ML-RPBE predicts that the (100) surface of PdAsP (P213) has a hydrogen adsorption energy calculated with the RPBE functional of -0.2 eV.
ML-r2SCAN meta-GGA predicts that the (01-11) surface of MnIr2B2 (P-3m1) has a H₂O adsorption energy using the regularized-restored SCAN (r²SCAN) functional of -0.7 eV.
ML-r2SCAN meta-GGA gives the (001) face of orthorhombic ditantalum pentoxide (Ta₂O₅) (Pmmn) a r²SCAN adsorption energy of S of 1.0 eV.
ML-RPBE predicts that tetragonal FeRu₁₄Ga (101) (P4/mmm) has an oxygen adsorption energy calculated with the RPBE functional of -0.3 eV.
ML-RPBE gives trirutile Cr₂TeO₆ (110) a chlorine adsorption energy calculated with the RPBE functional of -0.5 eV.
ML-RPBE predicts that orthorhombic FeCo₂Pt₆ (010) (Fmmm) has a CO adsorption energy (RPBE) of -1.2 eV.
ML-r2SCAN meta-GGA predicts that orthorhombic TaCuGe (101) (Pnma) has a r²SCAN adsorption energy of C of 1.9 eV.
ML-RPBE predicts that the (110) surface of Cs5Rb5Te8 (I4/m) has a hydrogen adsorption energy calculated with the RPBE functional of 0.3 eV.
ML-RPBE gives orthorhombic SnCuHfS₃ (010) (Cmcm) an oxygen adsorption energy calculated with the RPBE functional of 1.0 eV.
ML-RPBE predicts that cubic ScMg₂Pt (110) (Fm3̄m) has a COOH adsorption energy (RPBE) of -1.9 eV.
ML-RPBE gives the (11-1) surface of HfNb2C2 (C2/c) an oxygen adsorption energy calculated with the RPBE functional of -2.7 eV.
an ML model of the study of adsorption in HSE06 (starting from r2SCAN's structures) predicts that monoclinic HfSc₂Ti₄Nb₂O₁₆ (001) (Pc) has a ΔE_F* (HSE06) of -2.1 eV.